Approximate values from a learned model (not calculations)

crystalline NiPt gate electrode on a-HfO2
functional: ML-r²SCAN
remark: a learned potential made the glass
ideal work of separation with unrelaxed surfaces: 1.42 J/m²

a-SiO2/(Y,Sr)Ox/a-HfO2 (Y:Sr = 75:25 in the interlayer)
functional: ML-r²SCAN
remark: a learned potential made the glass; this method failed a lab check; the HfO2 is largely crystalline
Vth shift: -0.636 V

Cs11Ca13N2Se3S20 (P1)
functional: ML-DD-r2SCANH with spin-orbit coupling
estimated electronic band gap: 2.31 eV

RbNa2TaS4 (C2/m)
functional: ML-r2SCAN+rVV10
formation energy from the elements: -1.36 eV per atom

Ca(VO)2(PO4)2 (P21/c)
functional: ML-r2SCAN+U and HSE06
ε_inf: 3.39

Tm4Ti2Zn2CdO13 (P-1)
functional: ML-r²SCAN
εs: 25.4

Nb3Br7F (Cm)
functional: ML-r2SCAN+U+rVV10
conduction-band effective mass: 8.0 mₑ

ordered BeGeAs1.5P0.5 (C2), phosphorus vacancy, at the allowed chemical potentials that minimize its formation energy
functional: ML-r2SCAN with HSE06 band edges
remark: further charges may be stable
ΔHf (EF = E_VBM + Eg/2): 1.97 eV

melt-quenched amorphous 45HfO2·30MgO·25SiO2
functional: ML-r2SCAN with HSE06's shift
remark: a learned potential made the glass; this method failed a lab check
estimated Tauc gap: 5.85 eV

SrThN2 (R-3m)
functional: ML-r²SCAN
bulk modulus B: 123 GPa

MgTe0.5625Se0.4375/Ga0.5Al0.5Sb heterojunction on a (001) In0.125Al0.875Sb substrate
functional: ML-HSE06 with spin–orbit coupling
remark: this method failed a lab check
conduction band offset ΔEc (positive if lower in MgSe0.4375Te0.5625): -0.21 eV

SrZnIn2Cu (P4/mmm)
functional: ML-r²SCAN
formation energy from the elements: -0.24 eV per atom

Mn2Ga10Ni12Ge3C(10-3) slab (Pm)
functional: ML-r²SCAN
*CO adsorption energy ΔE from r2SCAN: -1.67 eV

FePt(100) [P4/mmm] covered by LaSn3(110) [Pm-3m], coincidence cell 4
functional: ML-r2SCAN+rVV10
remark: this method failed a lab check
ideal work of separation: 3.06 J/m²

YGa2/InGaAs2(110) interface
functional: ML-r2SCAN with HSE06 band edges
remark: this method failed a lab check
Schottky barrier height for electrons: -0.20 eV

KPrO3(100) slab (Pn-3)
functional: ML-r²SCAN
remark: 4f levels left out
valence band maximum below the vacuum level: 3.51 eV

Tm5In3 (P6_3/mcm)
functional: ML-r²SCAN
resistivity ρ at 300 K: 178 μΩ cm

Pb(100)–ML BiOBr interface
functional: ML-r2SCAN+rVV10
work of separation without relaxation: 0.27 J/m²

LuSb3O6 (R-3)
functional: ML-HSE
estimated electronic band gap: 3.50 eV

Li6O2Te(103) slab (Pnma)
functional: an ML model of the study of adsorption in HSE06 (starting from r2SCAN's structures)
oxygen adsorption energy calculated with the HSE06 hybrid functional: 0.79 eV

amorphous Zr75Al13B12 oxide
functional: ML-r2SCAN+rVV10
remark: a learned potential made the glass
E_form: -3.49 eV per atom

Sc2Si4CAs6(011) slab (P2_1/c), from the bulk band edges
functional: ML-r²SCAN
valence band maximum below the vacuum level: 4.97 eV

ZnGa2O4(110) [Fd-3m]/Y2O3(110) [Ia-3] heterostructure
functional: ML-r2SCAN+rVV10 with HSE06 band edges
valence band offset ΔEv (positive if lower in Y2O3): -0.39 eV

CsMn4O8 (P2/c)
functional: ML-r2SCAN+U
formation energy from the elements: -1.97 eV per atom

Ta6Te2Rh3 (Pm-3n)
functional: ML-PBEsol with spin–orbit coupling
resistivity ρ at 300 K: 157 μΩ cm

ordered Sn0.875Ge0.125O2 (Immm), antimony on the tin site
functional: an ML model of the study of a defect (r2SCAN, against HSE06's band edges)
remark: further charges may be stable
defect formation energy E_f (EF at midgap, most favorable chemical potentials): -1.53 eV

carbon (P6_3/mmc), dilute sulfur at a substitutional site
functional: ML-r2SCAN+rVV10
heat of solution with respect to the pure elemental solute: 2.64 eV

Y2AlBO6 (Fmmm)
functional: ML-r²SCAN
hole eff. mass: 1.81 mₑ

Ca3Al3AgO8 (R3c)
functional: ML-HSE
estimated electronic band gap: 3.91 eV

Li2MgHfS4 (I-4m2), chromium on the magnesium site, at the allowed chemical potentials that minimize its formation energy
functional: ML-r2SCAN with HSE06 band edges
remark: further charges may be stable
ΔHf (EF = E_VBM + Eg/2): -0.29 eV

WC(10-11) [P-6m2] on top of Ga2AsP(001) [P-4m2] [zincblende (100)]
functional: ML-r2SCAN+rVV10 with HSE06 band edges
remark: this method failed a lab check
Schottky barrier height for electrons: 1.07 eV

BaTa2N4 (Cc)
functional: ML-r²SCAN
bulk modulus B: 41.3 GPa